According to ML-r2SCAN, Sr2CaGe2 (P4/mbm) has a 66 component of the elastic stiffness tensor in Voigt notation of 31.5 GPa.

According to ML-r2SCAN, Al$_{5}$Zn$_{2}$Ag$_{19}$Sb$_{3}$ (P2/m) has a 66 component of the elastic stiffness tensor in Voigt notation of 28.9 GPa.

According to ML-r2SCAN, Ca$_{2}$PtGa$_{4}$Zn$_{2}$ (I4/mmm) has a 66 component of the elastic stiffness tensor in Voigt notation of 25.8 GPa.

At the ML-r²SCAN+rVV10 level, LiIn$_{3}$As$_{2}$Se$_{2}$ (P$\bar{4}$m2) shows a 66 component of the elastic stiffness tensor in Voigt notation of 11.5 GPa.